Learned estimates of DFT results for materials that may not exist (not simulated directly):

[ML-r2SCAN+rVV10] TlInSe4 (001) surface (P4/nbm): ionization potential = 4.46 eV
[ML-HSE] C8H18N12 (P-1): estimated band gap = 4.83 eV
[ML-r2SCAN with HSE06 band edges] AlGaAs2(001)–ZrH interface (remark: this method failed a lab check): electron barrier = 0.72 eV
[ML-r²SCAN] KRbNa2Sc4Zn8O16 (C2/c): bulk modulus = 117 GPa
[ML-r2SCAN+rVV10 with HSE06 band edges] Pb(111) on a Zr-ended CaZrO3(010) substrate: electron barrier = 2.15 eV
[ML-r2SCAN with HSE06's shift] Ge–As–Te glass (40 at.% Ge, 13 at.% As and 47 at.% Te) (remark: a learned potential made the glass; this method failed a lab check): estimated Tauc gap = 0.43 eV
[ML-r2SCAN+D3] amorphous Ge39Te49Se12 (remark: a learned potential made the glass): formation energy = 0.02 eV/atom
[ML-r²SCAN] Mn13Si2 (-211) surface (P-1): work function = 4.31 eV
[ML-r2SCAN+rVV10] amorphous Al48In23La17Ge12 oxide (remark: a learned potential made the glass): formation energy = -2.80 eV/atom
[ML-HSE06 on a learned potential's paths] BaHfGeO5 (P-1), V_Ba migration, ion charge: 2, path: the easiest: migration barrier = 2.05 eV
[ML-HSE06 with spin–orbit coupling] ZnxCd1−xSe (x = 0.6875)/ZnSe1−xTex (x = 0.25) heterojunction, strained to Zn0.875Cd0.125Se (001) (remark: this method failed a lab check): electron barrier from the first layer into the second = 0.39 eV
[ML-r²SCAN] NiAlS2 (I212121): electronic permittivity = 9.0
[ML-r2SCAN+rVV10 with HSE06 band edges] MgSe (P6422), Se on Mg's site (remark: further charges may be stable): transition level above valence band (0/-1) = 1.93 eV
[ML-r2SCAN and r2SCAN+rVV10] Na4CdAs2 (R-3m): electronic permittivity = 5.94
[ML-r²SCAN] Ge–Si–S glass (15 at.% Ge, 29 at.% Si and 56 at.% S) (remark: a learned potential made the glass): static dielectric constant = 7.27
[ML-r2SCAN+rVV10] LaSn6Ge3 (I41md): shear modulus = 19.3 GPa
[ML-DD-RSH-CAM] Tl3SbTe3 (R3m), bromine substitutional on tellurium (remark: further charges may be stable): transition level above valence band (+1/0) = 0.74 eV
[ML-r2SCAN+rVV10] Ra2N (R-3m): formation energy = -0.43 eV per atom
[ML-r²SCAN] aluminum titanium oxynitride glass (Al0.75Ti0.25O0.429N0.797) (remark: a learned potential made the glass): static dielectric constant = 14.6
[ML-HSE] Eu2UO5 (C2/c): estimated band gap = 0.11 eV
[ML-r²SCAN] Co3H (P-4m2): estimated band gap = 0.00 eV
[ML-r2SCAN+rVV10] TaN(100)–single-layer WSe2 interface: unrelaxed work of separation = 1.13 J/m²
[ML-r2SCAN+rVV10] K2Rb7Li6Sc2Cl21 (Ccce): mean electron effective mass = 15.9 electron masses
[ML-r2SCAN+D3] Ga–Ge–Sb–Se glass (49 at.% Ga, 26 at.% Ge, 10 at.% Sb and 15 at.% Se) (remark: a learned potential made the glass): formation energy = -0.24 eV/atom
[ML-r²SCAN] LaPd3Zn (Pnma): shear modulus = 30.0 GPa
[ML-r2SCAN+rVV10 on a learned potential's paths] InAlO (Pm), interstitial oxygen (O_i) diffusion, path: the easiest: migration barrier = 0.94 eV
[ML-r2SCAN+rVV10 with HSE06 band edges] Cu3Au(111)–single-layer MoSSe (S side down) interface (remark: this method failed a lab check): electron barrier = 0.39 eV
[ML-r2SCAN+rVV10] Y4SbAg2 (R-3): estimated band gap = 0.00 eV
[ML-r2SCAN+rVV10 on a learned potential's paths] BaO (P4/nmm), O migration by the vacancy mechanism, charge: -2, path: the easiest: migration barrier = 0.60 eV
[ML-r²SCAN] Sc2Mg3Pt4 (Pmc21): formation energy = -1.00 eV per atom
[ML-HSE06 with spin–orbit coupling] Ge/GaAs0.3125P0.4375Sb0.25 heterojunction, strained to Ge (001) (remark: this method failed a lab check): hole barrier from the first layer into the second = 0.39 eV
[ML-r2SCAN with HSE06's shift] As–Sb–Se glass (30 at.% As, 5 at.% Sb and 65 at.% Se) (remark: a learned potential made the glass; this method failed a lab check): estimated Tauc gap = 1.51 eV